These calculated values have been blurred a little, so none is exact

HfO2 (space group Pca21), Al on Hf's site next to Ta on Hf's site | approximate HSE06 | charge-state transition level (+2/+1) referenced to the VBM -0.04 eV
3C-SiC (space group F-43m), defect pair of an Al dopant on a Si site and a B dopant on a C site (AlSi–BC) | approximate HSE06 | acceptor ionization energy (0/-1) 1.11 eV
monoclinic ZrO2 (space group P21/c), defect pair of a Sc dopant on a Zr site and a Ti dopant on a Zr site (ScZr–TiZr) | approximate HSE06 (remark: the host may rearrange around Sc_Zr–Ti_Zr(+1)) | charge-state transition level (+1/0) referenced to the VBM 0.45 eV
2H-WS2 (space group P63/mmc), defect pair of a Re dopant on a W site and a S monovacancy (ReW–VS) | approximate HSE06 | acceptor ionization energy (0/-1) 1.1 eV
alpha-quartz SiO2 (space group P3221), defect pair of an Al dopant on a Si site and a Ge dopant on a Si site (AlSi–GeSi) | approximate HSE06 | charge-state transition level (+1/0) referenced to the VBM 0.47 eV
α-Al2O3 (space group R-3c), defect pair of a N dopant on an O site and a N dopant on an O site (NO–NO) | approximate HSE06 (remark: N_O–N_O(+4) may not be converged; the host may rearrange around N_O–N_O(+3); the host may rearrange around N_O–N_O(+4)) | charge-state transition level (+4/+3) referenced to the VBM 0.71 eV
Si, defect pair of a substitutional Al impurity and a substitutional N impurity (AlSi–NSi) | approximate HSE06 (remark: at or just beyond a band edge in HSE06) | charge-state transition level (-1/-2) referenced to the VBM 0.63 eV
zircon (ZrSiO4), defect pair of a F dopant on an O site and a La dopant on a Zr site (FO–LaZr) | approximate HSE06 | charge-state transition level (+1/0) referenced to the VBM 0.36 eV
h-BN (space group P63/mmc), Al on B's site next to N on B's site | approximate HSE06 (remark: some electrons of Al_B–N_B(-2) may be the host's own; the host may rearrange around Al_B–N_B(-2)) | charge-state transition level (0/-2) referenced to the VBM 5.08 eV
wurtzite GaN (space group P63mc), As on N's site next to Li on Ga's site | approximate HSE06 (remark: As_N–Li_Ga can rearrange into a lower defect) | charge-state transition level (-1/-2) referenced to the VBM 2.26 eV
HfZrO4 (space group Pc), defect pair of an O monovacancy and interstitial H (V_O–H_i), ordered alloy phase | approximate HSE06 | charge-state transition level (-2/-3) referenced to the VBM 4.94 eV
wurtzite BeO (space group P63mc), defect pair of a Li dopant on a Be site and a Li dopant on a Be site (LiBe–LiBe) | approximate HSE06 | charge-state transition level (-1/-2) referenced to the VBM 2.37 eV
Ge, defect pair of a substitutional Al impurity and a substitutional S impurity (AlGe–SGe) | approximate HSE06 | acceptor ionization energy (0/-1) 1.13 eV
cubic BAs (space group F-43m), As on the B site (AsB) | approximate HSE06 | charge-state transition level (+1/0) referenced to the VBM 1.14 eV
MgO, defect pair of a Sc dopant on a Mg site and a Ti dopant on a Mg site (ScMg–TiMg) | approximate HSE06 | charge-state transition level (+3/+2) referenced to the VBM 2.36 eV
hafnon (HfSiO4), defect pair of an Al dopant on a Si site and an Al dopant on a Si site (AlSi–AlSi) | approximate HSE06 | charge-state transition level (0/-2) referenced to the VBM 1.46 eV
wurtzite AlN (space group P63mc), Li on Al's site next to Zn on Al's site | approximate HSE06 | charge-state transition level (-1/-2) referenced to the VBM 1.58 eV
rutile TiO2 (space group P42/mnm), F on O's site next to a vacancy of Ti | approximate HSE06 (remark: sensitive to the host's soft mode; F_O–v_Ti(+2) can rearrange into a lower defect; the host may rearrange around F_O–v_Ti(+2); a lower state of F_O–v_Ti(+2) may be missing; the host may rearrange around F_O–v_Ti(+1); F_O–v_Ti can rearrange into a lower defect) | charge-state transition level (+2/+1) referenced to the VBM 0.12 eV
beta-Ga2O3 (space group C2/m), Fe on Ga's site next to S on O's site | approximate HSE06 | charge-state transition level (+2/0) referenced to the VBM 1.62 eV
GaP, defect pair of a N dopant on a P site and a N dopant on a P site (NP–NP) | approximate HSE06 (remark: at or just beyond a band edge in HSE06) | charge-state transition level (-1/-2) referenced to the VBM 2.29 eV
rhombohedral perovskite LaAlO3, defect pair of a N dopant on an O site and interstitial H (N_O–H_i) | approximate HSE06 | charge-state transition level (+5/+4) referenced to the VBM 0 eV
GaAs, defect pair of an O dopant on an As site and a Zn dopant on a Ga site (OAs–ZnGa) | approximate HSE06 (remark: the host may rearrange around O_As–Zn_Ga(-2); at or just beyond a band edge in HSE06) | charge-state transition level (0/-2) referenced to the VBM 1.12 eV
hexagonal GeO2, defect pair of an Al dopant on a Ge site and a F dopant on an O site (AlGe–FO) | approximate HSE06 (remark: Al_Ge–F_O(-2) is lower with its parts further apart) | charge-state transition level (0/-2) referenced to the VBM 5.45 eV